Estimates for ideal, clean interfaces

trigonal SiTe<sub>2</sub>(0001) grown on monoclinic NbTe<sub>2</sub>(20-1)
functional: estimated r2SCAN+rVV10
work of separation per unit area: 0.36 J/m^2

hexagonal Ru(10-10) grown on zircon-type NbBO<sub>4</sub>(110)
functional: estimated r2SCAN+rVV10
remark: this method failed a lab check: work of separation
work of separation per unit area: 2.03 J/m^2

Fm-3m Ac(110) on Pnma NiGe(101)
functional: estimated r2SCAN+rVV10
work of separation per unit area: 2.62 J/m^2

D0a TaNi<sub>3</sub>(010) grown on rhombohedral HgIn(11-20)
functional: estimated r2SCAN+rVV10
work of separation per unit area: 3.19 J/m^2

Pm-3m SrTl(100) on Cmcm ScGe2(021)
functional: estimated r2SCAN+rVV10
work of separation per unit area: 1.92 J/m^2

γ-AgI(110) grown on cubic GaP(110)
functional: estimated r2SCAN+rVV10
work of separation per unit area: 0.63 J/m^2

bcc Na(100) grown on trigonal CaMg<sub>2</sub>As<sub>2</sub>(10-11)
functional: estimated r2SCAN+rVV10
remark: this method failed a lab check: work of separation
work of separation per unit area: 0.51 J/m^2

orthorhombic IrSi(011) grown on trigonal Nd<sub>2</sub>O<sub>2</sub>Se(0001)
functional: estimated r2SCAN+rVV10
remark: this method failed a lab check: work of separation
work of separation per unit area: 1.55 J/m^2

P41212 TeO2(101) on P63mc BeO(11-20)
functional: estimated r2SCAN+rVV10
work of separation per unit area: 0.82 J/m^2

monoclinic ZrSe<sub>3</sub>(001) grown on palmierite-type Sr<sub>3</sub>V<sub>2</sub>O<sub>8</sub>(01-12)
functional: estimated r2SCAN+rVV10
work of separation per unit area: 0.32 J/m^2

β′-NbRu(101) grown on bcc Li(100)
functional: estimated r2SCAN+rVV10
work of separation per unit area: 2.1 J/m^2

cubic PbTe(100) grown on MoSi2-type OsAl<sub>2</sub>(101)
functional: estimated r2SCAN+rVV10
work of separation per unit area: 1.59 J/m^2

α-Ti<sub>3</sub>AlC<sub>2</sub>(0001) grown on MAX-phase Ti<sub>2</sub>GaN(0001)
functional: estimated r2SCAN+rVV10
work of separation per unit area: 4.93 J/m^2

rock-salt TbAs(100) grown on orthorhombic Cu<sub>2</sub>GeTe<sub>3</sub>(121)
functional: estimated r2SCAN+rVV10
work of separation per unit area: 0.64 J/m^2

tetragonal Nb<sub>5</sub>Se<sub>4</sub>(110) grown on cubic FeNi<sub>3</sub>(110)
functional: estimated r2SCAN+rVV10
work of separation per unit area: 2.58 J/m^2

hexagonal HfB<sub>2</sub>(10-11) grown on hexagonal Zr(10-11)
functional: estimated r2SCAN+rVV10
work of separation per unit area: 4.17 J/m^2

CuPd(110) bonded to MgCO<sub>3</sub>(10−14) (calcite type)
functional: estimated r2SCAN+rVV10
remark: this method failed a lab check: a work of adhesion's change between two substrates
interface separation energy: 0.59 J/m^2

hexagonal Mg(10-10) grown on bcc Nb(100)
functional: estimated r2SCAN+rVV10
work of separation per unit area: 2.43 J/m^2

Ca(111) bonded to Y<sub>2</sub>Si<sub>2</sub>O<sub>7</sub>(111) (thortveitite type)
functional: estimated r2SCAN+rVV10
remark: this method failed a lab check: a work of adhesion's change between two substrates
interface separation energy: 1.38 J/m^2

monoclinic TaSb<sub>2</sub>(20-1) grown on hexagonal NbN(10-11)
functional: estimated r2SCAN+rVV10
work of separation per unit area: 2.56 J/m^2

anti-PbCl2-type Cs<sub>2</sub>S(100) grown on Ruddlesden-Popper Ca<sub>3</sub>Ti<sub>2</sub>O<sub>7</sub>(100)
functional: estimated r2SCAN+rVV10
work of separation per unit area: 0.33 J/m^2

L12 ThRh<sub>3</sub>(111) grown on rhombohedral MnTiO<sub>3</sub>(0001)
functional: estimated r2SCAN+rVV10
remark: this method failed a lab check: work of separation
work of separation per unit area: 1.84 J/m^2

orthorhombic BaCl<sub>2</sub>(100) grown on cubic ScPtSb(100)
functional: estimated r2SCAN+rVV10
work of separation per unit area: 0.74 J/m^2

Pm-3m MgAg(110) on P41212 Ti5Si4(101)
functional: estimated r2SCAN+rVV10
work of separation per unit area: 2.25 J/m^2

L12 ThRh<sub>3</sub>(110) grown on tetragonal Ir<sub>3</sub>Si(110)
functional: estimated r2SCAN+rVV10
work of separation per unit area: 4.88 J/m^2

tetragonal Ni<sub>2</sub>B(110) grown on cubic LiCl(100)
functional: estimated r2SCAN+rVV10
remark: this method failed a lab check: work of separation
work of separation per unit area: 0.85 J/m^2

rhombohedral KTbS<sub>2</sub>(10-14) grown on trigonal CaMg<sub>2</sub>As<sub>2</sub>(10-11)
functional: estimated r2SCAN+rVV10
work of separation per unit area: 0.73 J/m^2

orthorhombic Bi<sub>2</sub>O<sub>2</sub>S(021) grown on rhombohedral Sr<sub>2</sub>NBr(0001)
functional: estimated r2SCAN+rVV10
work of separation per unit area: 0.49 J/m^2

orthorhombic Ag<sub>2</sub>SiO<sub>3</sub>(010) grown on cubic BP(110)
functional: estimated r2SCAN+rVV10
work of separation per unit area: 1.75 J/m^2

cubic PdCu<sub>3</sub>(100) grown on orthorhombic FeAl<sub>3</sub>Si<sub>2</sub>(001)
functional: estimated r2SCAN+rVV10
work of separation per unit area: 3.8 J/m^2

α-SrBr<sub>2</sub>(100) grown on rhombohedral InSe(0001)
functional: estimated r2SCAN+rVV10
work of separation per unit area: 0.26 J/m^2

hexagonal TiB<sub>2</sub>(10-12) grown on fcc Cu(111)
functional: estimated r2SCAN+rVV10
work of separation per unit area: 3.29 J/m^2